Estimated by a model fitted to DFT

surrogate r2SCAN+rVV10 gives Pnma CaZrO3(100) on P63/mmc WS2(0001) an interfacial work of separation of 0.4 J/m2.
surrogate r2SCAN+rVV10 predicts that a film of HoAs(100) (Fm-3m) on TaN(10-10) (P-6m2) has an interfacial work of separation of 1.39 J/m2.
surrogate r2SCAN+rVV10 predicts that Pnma IrGe(101) on R-3m RbTmO2(10-11) (remark: this method failed a lab check: work of separation) has an interfacial work of separation of 0.8 J/m2.
surrogate r2SCAN+rVV10 predicts that a film of Bi4O7(010) (P-1) on Rb2Se3(110) (Cmc21) has an interfacial work of separation of 0.66 J/m2.